Surrogate-model predictions

diamond cubic Si in Fd-3m, single Si vacancy immediately neighbouring one Ni atom in an interstitial position by ML-estimated HSE06 => binding energy in the neutral charge state 1.33 eV